Learned estimates of DFT results for possibly hypothetical materials.

With ML-r²SCAN, we obtain for Zn3IrY2 [P4/mmm] (remark: probably metallic, and in good metals electrons carry most of the heat) a minimum lattice thermal conductivity of 0.677 W m-1 K-1.
With ML-r²SCAN, we obtain for Pd3PtHf3As4 [Pm] a phonon free energy at 600 K of -184 meV per atom.
With ML-r2SCAN + spin-orbit coupling, we obtain for thallium gallium disulfide (TlGaS2) [I4/mcm] a r²SCAN energy gap with spin-orbit interaction of 0.94 eV.
Calculations on Si16P8IrPd48Rh7 [C2/m] with ML-r²SCAN yield an absorptive part of the interband relative permittivity at 1 eV of 37.1.